# Approximate values from a learned model for materials that may not exist (not calculations)

Formula & Symmetry & Functional & Estimated E$_g$ [eV] \\
\hline
monoclinic CuAs$_2$O$_6$ & C2/m, monoclinic & ML-DFT-HSE06 & 3.6 \\